Rough figures, taken from calculations and perturbed at random.

For the pair binding energy (neutral defects, > 0 is attractive) of O on N's site next to Y on Al's site in wurtzite AlN (P63mc), approximate HSE06 hybrid DFT yields 0.54 eV.
This section concerns the N(O)-In(Zn) associate in wurtzite ZnO, whose pair binding energy (neutral defects, > 0 is attractive) in approximate HSE06 hybrid DFT is about 2.0 eV.
For the Ti(Ga)-Cl(O) associate in β-Ga2O3, the pair binding energy (neutral defects, > 0 is attractive) at the approximate HSE06 hybrid DFT level of theory is about 0.01 eV.
According to approximate HSE06 hybrid DFT, the pair binding energy (neutral defects, > 0 is attractive) for the Ni(i)-In(Si) associate in c-Si equals 0.75 eV.
The entry for the F(i)-Mo(In) associate in cubic In2O3 (remark: F_i can rearrange into a lower defect) records the approximate HSE06 hybrid DFT pair binding energy (neutral defects, > 0 is attractive) as about 2.34 eV.
For the S(N)-Ca(Ga) associate in α-GaN, we find the approximate HSE06 hybrid DFT pair binding energy (neutral defects, > 0 is attractive) to be about 2.9 eV.
Note on the F(i)-C(Ga) associate in wurtzite GaN (P6_3mc) (remark: C_Ga–F_i can rearrange into a lower defect; F_i can rearrange into a lower defect): pair binding energy (neutral defects, > 0 is attractive) with approximate HSE06 hybrid DFT is 4.77 eV.
The approximate HSE06 hybrid DFT data give the pair binding energy (neutral defects, > 0 is attractive) for the O(i)-C(Si) associate in 4H-SiC (remark: C_Si–O_i can rearrange into a lower defect) as about 0.32 eV.
For the H(i)-V(Te) associate in zincblende CdTe, the pair binding energy (neutral defects, > 0 is attractive) at the approximate HSE06 hybrid DFT level of theory is about 1.5 eV.
Based on approximate HSE06 hybrid DFT, the pair binding energy (neutral defects, > 0 is attractive) for the Ga(Si)-Ga(Si) associate in 4H-SiC is estimated at about 0.37 eV.
Within approximate HSE06 hybrid DFT, the pair binding energy (neutral defects, > 0 is attractive) for the H(i)-Ga(Si) associate in alpha-quartz SiO2 comes to about 5.85 eV.
Estimated pair binding energy (neutral defects, > 0 is attractive) for the Ti(Si)-P(Si) associate in 4H-SiC (approximate HSE06 hybrid DFT): 0.43 eV.
In the case of the V(Zn)-Hf(In) associate in monoclinic InGaZnO4 (P2/m, atomically ordered alloy) (remark: the host may rearrange around v_Zn(0)), the pair binding energy (neutral defects, > 0 is attractive) from approximate HSE06 hybrid DFT is 2.0 eV.
Turning to the Cu(i)-Ge(Si) associate in low quartz (SiO2), the approximate HSE06 hybrid DFT pair binding energy (neutral defects, > 0 is attractive) amounts to 1.24 eV.
The approximate HSE06 hybrid DFT number for the pair binding energy (neutral defects, > 0 is attractive) of the Co(i)-C(Si) associate in diamond cubic Si (Fd-3m) is about 0.75 eV.
